orthorhombic K₂Mg₃S₄ [Ibam, orthorhombic] was studied in ML-DFT-r2SCAN, where its electron Frohlich coupling equals 2.24. Mg2Ga2Se5 [P-3m1] was studied in ML-r²SCAN+rVV10, where its electron mass (in the ab plane) equals 0.135 m_e. orthorhombic Cu₃Ir₂Ni [Cmmm, orthorhombic] was studied in ML-DFT-r2SCAN, where its formation energy with spin-orbit coupling equals 0.09 eV/atom. monoclinic Br₁₂CaLi₆Mn₂ [C2/m, monoclinic] was studied in ML-r²SCAN+rVV10, where its volume equals 23.9 Å³ per atom. triclinic Au₈Bi₂MoRh [P1, triclinic] was studied in ML-r²SCAN+U, where its bulk over shear modulus equals 5.07. Within ML-r²SCAN+rVV10, tetragonal Au₈Cu₇PdSc₁₆Te₃₂ [I4̄2m, tetragonal] is found to have a mean interband ε2 from 800 to 2500 nm of 6.9. tetragonal Ir₈Rh₈Ta₇TiV₈ [I4̄m2, tetragonal] was studied in ML-DFT-r2SCAN, where its least unscreened plasma energy over polarisations equals 2.59 eV. Within ML-DFT-r2SCAN, HfCr5Cu2 [Pma2] is found to have a cohesive energy of 3.86 eV/atom. monoclinic Ag₃Br₉Cl₃Cs₈Cu [C2/c, monoclinic] was studied in ML-r²SCAN+rVV10 shifted to the HSE06 gap, where its onset of direct absorption at 1 per μm equals 3.85 eV. Within ML-DFT-r2SCAN, monoclinic La₂LiMo₄O₁₆Tl [C2/c, monoclinic] is found to have a formation energy with spin-orbit coupling of -2.52 eV/atom. monoclinic Ba₂Ca₅Ce₂O₁₄W [P2₁/c, monoclinic] was studied in ML-DFT-HSE06, where its electronic polarisability equals 39.8 Å³ per formula unit. Within ML-DFT-r2SCAN, Ba6Hf2ZrS9O3 [P21] is found to have a highest polar longitudinal frequency of 679 cm-1. Within ML-r²SCAN+rVV10, orthorhombic bromotrifluoromethane [Cmc2₁, orthorhombic] is found to have a gap slope with pressure of -13 meV/GPa. tetragonal Al₂CuNiRh₄ [P4/mmm, tetragonal] was studied in ML-DFT-r2SCAN, where its magnetisation equals 0.301 T. C22H28S2O6 [P-1] was studied in ML-r²SCAN+rVV10 shifted to the HSE06 gap, where its Abbe number equals 25.6. Within ML-DFT-r2SCAN, Sb4HgSe3 [I4/mmm] is found to have a magnetic moment of 0.000 μB per atom.